Crystal; Space group; System; Theory; Remark; Result
FO4Sc3; No. 166; (0001) facet; ML-r2SCAN; -; ionisation energy 7.76 eV
single-layer α-In2Se3 (tetrahedral In down)/RhTe2; -; -; ML-r2SCAN+rVV10 with HSE06 band edges; this method failed a lab check; electron barrier height 0.99 eV
Sr2Ca2P3; Pnma; -; ML-G0W0 with spin-orbit coupling; -; predicted bandgap 1.69 eV
amorphous Ta0.6Mg0.4O1.9 on a Si substrate; -; -; ML-r2SCAN with hybrid band edges; "a learned potential made the glass; this method failed a lab check"; conduction band offset (insulator relative to the semiconductor) 1.07 eV
glassy Si-B-Ca-O-N (cation ratio Si:B:Ca = 78:18:4, N/(N+O) = 0.59); -; -; ML-r2SCAN+rVV10; a learned potential made the glass; material density 2.66 g/cm3
junction between GaSb and Al0.4375Ga0.5625As0.25Sb0.75 on Zn0.375Cd0.625Se(001); -; -; ML-HSE06 + SOC; this method failed a lab check; valence-band offset (first layer minus the second layer) 0.40 eV
Ti2Sb2O; P4/mmm; (101) surface; ML-r2SCAN; -; WF 4.43 eV
single-layer WSSe (Se side down)/Ta(110); -; -; ML-r2SCAN+rVV10; -; work per unit area to rigidly separate the interface 1.40 J m-2
Ag5CuS3; No. 12; -; ML-r2SCAN; -; intraband plasma frequency 0.49 eV
single-layer SnSe2/Ag(110); -; -; ML-r2SCAN+rVV10; -; work per unit area to rigidly separate the interface 1.09 J m-2
crystalline HfSbC2 electrode on amorphous HfO2, interfacial oxygen 7 nm⁻²; -; -; ML-r2SCAN; a learned potential made the glass; unrelaxed W_ad 2.79 J m-2
Y5InAu6; Immm; -; ML-r2SCAN; -; predicted bandgap 0.00 eV
monolayer α-In2Se3 (octahedral In down) on NbC(100); -; -; ML-r2SCAN+rVV10; -; work per unit area to rigidly separate the interface 0.87 J m-2
Fe2O12Te3; No. 29; -; ML-r2SCAN; -; predicted bandgap 1.48 eV
film of CaO(100) (Fm-3m) on BiO2(100) (C2/c); -; -; ML-r2SCAN+rVV10 with HSE06 band edges; -; valence-band offset (film minus the substrate) 0.66 eV
Ag2GaBO4; P21/c; -; ML-r2SCAN; -; effective mass of holes 4.7 mₑ
glassy Hf0.71Ba0.19Si0.06Mg0.04Ox; -; -; ML-r2SCAN with HSE06's shift; "a learned potential made the glass; this method failed a lab check"; predicted Tauc bandgap E_g 5.58 eV
AlInTi2Tm2; No. 85; -; ML-r2SCAN; -; K_0 77 GPa
amorphous Zr48La26Sc26 oxide; -; -; ML-r2SCAN+rVV10; a learned potential made the glass; energy of formation ΔE_f -3.75 eV atom⁻¹
B2CaSe4; No. 9; (010) facet, from the bulk band edges; ML-HSE06; -; ionisation energy 6.09 eV
Gd2O2(TeO3); Aem2; (160) surface, from the bulk band edges; ML-r2SCAN+rVV10; -; ionisation energy 5.93 eV
V; No. 225; dilute Zr impurity; ML-r2SCAN; -; solution energy E_sol (elemental solute reference) 1.20 eV
Ba5F2Sc12Sr5; No. 162; -; ML-r2SCAN; -; K_0 21.9 GPa
glassy Nb0.43Bi0.38Ti0.12Al0.07Ox; -; -; ML-r2SCAN+rVV10; a learned potential made the glass; material density 6.05 g/cm3
Mg2GeO4; Pc; -; ML-HSE06; -; ε_s 7.2
Ag10Br18Cl12Fr2Na12Pb3; No. 139; -; ML-r2SCAN+rVV10; -; heat of formation -1.37 eV atom⁻¹
glassy Si0.48Ge0.24Y0.18B0.1Ox; -; -; ML-r2SCAN+rVV10; a learned potential made the glass; Young's modulus E 65 GPa
O8V2Zn3; No. 64; neutral zinc vacancy (Vac(Zn)), at the Zn-rich extreme; ML-r2SCAN+U; -; defect formation energy 6.29 eV
BeMgPSi; No. 42; -; ML-r2SCAN; -; G 47.3 GPa
CaCuTe3Y; No. 11; -; ML-r2SCAN+rVV10; without LO-TO splitting; highest optical phonon frequency at Γ 198 1/cm
SmDy9Bi2Pt2Sn7Ge3O42; P-3m1; temperature: 300; ML-r2SCAN; -; isotopically pure average lattice thermal conductivity at 300 K (r2SCAN, BTE) 2.19 W/mK
BaFe3Se4; Pmma; -; ML-r2SCAN+rVV10; -; predicted bandgap 0.67 eV